Estimates for ideal, clean interfaces

Na(100)/ZnSe(110) junction by surrogate r²SCAN+rVV10 (remark: this method failed a lab check: work of separation) -> work of separation 0.55 J/m²
Pt3Si(110)/Mo5Ge3(101) junction by surrogate r²SCAN+rVV10 -> work of separation 3.62 J/m²
TbHg(100)/LaSe(100) junction by surrogate r²SCAN+rVV10 -> work of separation 1.33 J/m²
P63/mmc Ti(10-10) on Cmce Ga(001) by surrogate r²SCAN+rVV10 -> work of separation 3.22 J/m²